Ta6Pt5Ni (space group #71)
functional: ML-r2SCAN
saturation magnetization: 0.023 T

RbEu2As4Rh6Se14 (space group #99)
functional: ML-r2SCAN
saturation magnetization: 0.232 T